Surrogate-model predictions

1. ferroelectric orthorhombic HfO2, substitutional Fe impurity at the Hf site complexed with a substitutional Cu impurity at the Hf site: estimated HSE06 (remark: shallow levels aren't counted) (+2/+1) defect level above the top of the valence band 0.46 eV
2. alpha-Al2O3 (R-3c, rhombohedral), substitutional Y impurity at the Al site complexed with a substitutional Si impurity at the O site: estimated HSE06 binding energy of the complex for Si_O^{-2} + Y_Al^{0} -> (Si_O–Y_Al)^{-2} (energy released on pairing) 0.54 eV